Surrogate-model predictions for possibly hypothetical materials (not simulated directly).

* single-layer MoSSe (Se side down) contacted by Sn(100): ML-r2SCAN+rVV10 energy per unit area to separate the interface into unrelaxed slabs 0.41 J m-2
* monolayer ZrS2 on NiSi2(111): ML-r2SCAN+rVV10 energy per unit area to separate the interface into unrelaxed slabs 0.72 J m-2
* monolayer α-In2Se3 (tetrahedral In down) on Ni(100): ML-r2SCAN+rVV10 energy per unit area to separate the interface into unrelaxed slabs 3.63 J m-2
* single-layer WSe2 contacted by VN(100): ML-r2SCAN+rVV10 energy per unit area to separate the interface into unrelaxed slabs 0.53 J m-2
* single-layer WSi2N4 contacted by NiSi2(111): ML-r2SCAN+rVV10 energy per unit area to separate the interface into unrelaxed slabs 0.32 J m-2
* single-layer PtS2 contacted by Sb(01-12): ML-r2SCAN+rVV10 energy per unit area to separate the interface into unrelaxed slabs 0.39 J m-2
* monolayer MoS2 on Pd(111): ML-r2SCAN+rVV10 energy per unit area to separate the interface into unrelaxed slabs 1.46 J m-2
* monolayer SnO on Hf(10-10): ML-r2SCAN+rVV10 energy per unit area to separate the interface into unrelaxed slabs 2.34 J m-2
* monolayer Sb2Te3 on As(0001): ML-r2SCAN+rVV10 energy per unit area to separate the interface into unrelaxed slabs 0.29 J m-2
* single-layer MoS2 contacted by Zn(0001): ML-r2SCAN+rVV10 energy per unit area to separate the interface into unrelaxed slabs 0.47 J m-2
* single-layer MoS2 contacted by NiTe2: ML-r2SCAN+rVV10 energy per unit area to separate the interface into unrelaxed slabs 0.30 J m-2
* monolayer InSe on NbC(100): ML-r2SCAN+rVV10 energy per unit area to separate the interface into unrelaxed slabs 0.53 J m-2
* single-layer MoTe2 contacted by Bi(0001): ML-r2SCAN+rVV10 energy per unit area to separate the interface into unrelaxed slabs 0.30 J m-2
* monolayer HfS2 on Mg(0001): ML-r2SCAN+rVV10 energy per unit area to separate the interface into unrelaxed slabs 0.72 J m-2
* single-layer ZrS3 contacted by Pb(110): ML-r2SCAN+rVV10 energy per unit area to separate the interface into unrelaxed slabs 0.41 J m-2
* monolayer HfSe2 on Bi(01-12): ML-r2SCAN+rVV10 energy per unit area to separate the interface into unrelaxed slabs 0.34 J m-2